# Properties predicted by machine learning for known or invented materials

PbNbTe6 (space group C2/m, No. 12), (20-3) surface plane; ML-r2SCAN meta-GGA; surface formation energy 0.12 J/m^2
Ti2Sb (space group P4/nmm, No. 129), (001) surface plane; ML-r2SCAN+D4; surface formation energy 1.04 J/m^2
CaPtMn (space group P4/nmm, No. 129), (001) surface plane; ML-r2SCAN+rVV10; surface formation energy 0.78 J/m^2
Ti3MoPt (space group Cmcm), (110) surface; ML-r2SCAN meta-GGA; surface formation energy 2.43 J/m^2
Nd2Te (space group Pnma, No. 62), (101) surface plane; ML-r2SCAN meta-GGA; surface formation energy 0.78 J/m^2
Zr30Sn5BP18 (space group P-31m, No. 162), (0001) surface plane; ML-r2SCAN meta-GGA; surface formation energy 1.56 J/m^2
Ca9Mg2Cd10As20 (space group Fdd2, No. 43), (010) surface plane; ML-r2SCAN+rVV10; surface formation energy 0.78 J/m^2
NaGd2SeS2 (space group R3m, No. 160), (01-12) surface plane; ML-r2SCAN meta-GGA; surface formation energy 0.57 J/m^2
BaIrIn6 (space group Immm, No. 71), (011) surface plane; ML-r2SCAN meta-GGA; surface formation energy 0.71 J/m^2
PbSn3O8 (space group P2/m, No. 10), (11-3) surface plane; ML-r2SCAN meta-GGA; surface formation energy 1.28 J/m^2
LiCu2P2 (space group I4/mmm), (213) surface; ML-r2SCAN meta-GGA; surface formation energy 0.76 J/m^2
TmCuTe (space group P-62m, No. 189), (10-11) surface plane; ML-r2SCAN meta-GGA; surface formation energy 0.68 J/m^2
HgZn2BeS4 (space group P-42m, No. 111), (001) surface plane; ML-r2SCAN+rVV10; surface formation energy 0.74 J/m^2
NaGaSi (space group P4/nmm), (001) surface; ML-r2SCAN meta-GGA; surface formation energy 0.26 J/m^2
Np2Tl2Co2S11 (space group P21/c, No. 14), (010) surface plane; ML-r2SCAN meta-GGA; surface formation energy 0.27 J/m^2
BaRu2Sb (space group Fm-3m, No. 225), (110) surface plane; ML-DFT (PBEsol); surface formation energy 0.45 J/m^2